According to ML-r2SCAN meta-GGA, a neutral Ag vacancy (V_{Ag}) in CuAg4Ga2 (space group Cmmm) (silver-rich environment) has a formation enthalpy of 0.50 eV.
According to ML-r2SCAN+rVV10, a neutral Br vacancy (V_{Br}) in Li4Ba2SbTe2Br (space group P3m1) (bromine-rich environment) has a formation enthalpy of 4.26 eV.
At the ML-r2SCAN meta-GGA level, a neutral Ca vacancy (V_{Ca}) in MnCa2 (space group I4/mcm) (calcium-rich environment) shows a formation enthalpy of 1.30 eV.
At the ML-r2SCAN meta-GGA level, a neutral Ta vacancy in TaCaAg (space group C2/m) (Ta-rich) shows a formation enthalpy of 1.89 eV.
According to ML-r2SCAN+rVV10, a neutral P vacancy (V_{P}) in CoPS (cobalt phosphosulphide) (space group P2_1/c) (phosphorus-rich environment) has a formation enthalpy of 3.03 eV.
According to ML-r2SCAN meta-GGA, a neutral N vacancy (V_{N}) in LaTi2N4 (space group Pnma) (nitrogen-rich environment) has a formation enthalpy of -0.78 eV.
According to ML-r2SCAN+U, a neutral W vacancy (V_{W}) in P2WO6 (space group P4_2/mnm) (tungsten-rich environment) has a formation enthalpy of 1.55 eV.
According to ML-r2SCAN meta-GGA, a neutral Pt vacancy (V_{Pt}) in Ba2Pt3Si (space group R-3m) (platinum-rich environment) has a formation enthalpy of 1.52 eV.
At the ML-r2SCAN meta-GGA level, a neutral Zr vacancy (V_{Zr}) in ZrAsTe (space group Immm) (zirconium-rich environment) shows a formation enthalpy of 5.60 eV.
At the ML-r2SCAN meta-GGA level, a neutral N vacancy (V_{N}) in Zr3Os10N20 (space group Pnnm) (nitrogen-rich environment) shows a formation enthalpy of 0.05 eV.
According to ML-r2SCAN meta-GGA, a neutral As vacancy (V_{As}) in MgAsPd9W2 (space group P4/mmm) (arsenic-rich environment) has a formation enthalpy of 1.58 eV.
At the ML-r2SCAN meta-GGA level, a neutral Y vacancy (V_{Y}) in YAg3Al (space group P2_1/m) (yttrium-rich environment) shows a formation enthalpy of 2.64 eV.
According to ML-r2SCAN meta-GGA, a neutral Rh vacancy (V_{Rh}) in Ti4Ru3Rh (space group Pmmm) (rhodium-rich environment) has a formation enthalpy of 2.42 eV.
According to ML-r2SCAN meta-GGA, a neutral In vacancy in PrAu2In (space group Fm-3m) (In-rich) has a formation enthalpy of 1.69 eV.
At the ML-r2SCAN meta-GGA level, a neutral Ta vacancy (V_{Ta}) in Co4TaC3 (space group P6_3/mmc) (tantalum-rich environment) shows a formation enthalpy of 3.29 eV.
According to ML-r2SCAN+rVV10, a neutral As vacancy (V_{As}) in Ba2SrSn2As4 (space group C2/m) (arsenic-rich environment) has a formation enthalpy of 1.20 eV.
At the ML-r2SCAN meta-GGA level, a neutral Rh vacancy (V_{Rh}) in MoRhSi (space group Pnma) (rhodium-rich environment) shows a formation enthalpy of 2.48 eV.
At the ML-r2SCAN meta-GGA level, a neutral Te vacancy (V_{Te}) in Ag20Te7 (space group R-3) (tellurium-rich environment) shows a formation enthalpy of 1.52 eV.
At the ML-r2SCAN+U level, a neutral O vacancy (V_{O}) in K5W2O10 (space group Cc) (oxygen-rich environment) shows a formation enthalpy of -0.25 eV.
At the ML-r2SCAN meta-GGA level, a neutral Si vacancy (V_{Si}) in Rb2Si2O5 (rubidium disilicate) (space group P1) (silicon-rich environment) shows a formation enthalpy of 11.96 eV.
At the ML-r2SCAN meta-GGA level, a neutral O vacancy (V_{O}) in Ca8Rh3GeO16 (space group I-4) (oxygen-rich environment) shows a formation enthalpy of 2.74 eV.
According to ML-r2SCAN meta-GGA, a neutral N vacancy in Mg2PtN2 (space group I4/mmm) (N-rich) has a formation enthalpy of 1.07 eV.
According to ML-r2SCAN meta-GGA, a neutral Mn vacancy (V_{Mn}) in MnSnBiPt2Rh (space group C2/m) (manganese-rich environment) has a formation enthalpy of 1.29 eV.
At the ML-HSE06+D3 level, a neutral Se vacancy (V_{Se}) in LuSiSe3 (space group P-31c) (selenium-rich environment) shows a formation enthalpy of 3.22 eV.
At the ML-r2SCAN meta-GGA level, a neutral In vacancy in Sr8Cu3In4N5 (space group Immm) (In-rich) shows a formation enthalpy of 1.15 eV.
At the ML-r2SCAN meta-GGA level, a neutral N vacancy (V_{N}) in BaHf4N6 (space group C2/m) (nitrogen-rich environment) shows a formation enthalpy of 3.38 eV.
At the ML-r2SCAN meta-GGA level, a neutral O vacancy in La2CuSnO6 (space group P21/m) (O-rich) shows a formation enthalpy of 3.30 eV.
At the ML-r2SCAN meta-GGA level, a neutral Co vacancy in Li4CoFeS4 (space group I-4) (Co-rich) shows a formation enthalpy of 1.23 eV.
According to ML-r2SCAN meta-GGA, a neutral P vacancy in CuGa2AsP2 (space group I-4m2) (P-rich) has a formation enthalpy of 2.23 eV.
According to ML-r2SCAN meta-GGA, a neutral Al vacancy (V_{Al}) in Al5C4N (space group Immm) (aluminum-rich environment) has a formation enthalpy of 2.70 eV.
At the ML-r2SCAN+U level, a neutral Sb vacancy (V_{Sb}) in NaMoSbO5 (space group P2_1/c) (antimony-rich environment) shows a formation enthalpy of 5.71 eV.
At the ML-r2SCAN+rVV10 level, a neutral Se vacancy (V_{Se}) in AsSe3 (space group P-42_1m) (selenium-rich environment) shows a formation enthalpy of 0.66 eV.